1L zirconium diselenide on a CuZn (110) electrode
functional: ML-r²SCAN+rVV10 with HSE06 band edges
remark: this method failed a lab check
ΦBn: 0.2 eV

1L tin disulfide on a lead (111) electrode
functional: ML-r²SCAN+rVV10 with HSE06 band edges
remark: this method failed a lab check
ΦBn: 0.2 eV

1L tin selenide on a silver (111) electrode
functional: ML-r²SCAN+rVV10 with HSE06 band edges
remark: this method failed a lab check
ΦBn: 0.7 eV

1L bismuth telluride on an osmium (10-10) electrode
functional: ML-r²SCAN+rVV10 with HSE06 band edges
remark: this method failed a lab check
ΦBn: -0.5 eV

1L arsenene on a vanadium ditelluride electrode
functional: ML-r²SCAN+rVV10 with HSE06 band edges
remark: this method failed a lab check
ΦBn: 1.2 eV

1L tungsten disulfide on a magnesium (0001) electrode
functional: ML-r²SCAN+rVV10 with HSE06 band edges
remark: this method failed a lab check
ΦBn: 0.4 eV

1L WSi2N4 on a nickel disilicide (110) electrode
functional: ML-r²SCAN+rVV10 with HSE06 band edges
remark: this method failed a lab check
ΦBn: 1.6 eV

monolayer MoSSe (S side down) on Ta2Se
functional: ML-r²SCAN+rVV10 with HSE06 band edges
remark: this method failed a lab check
ΦBn: 0.1 eV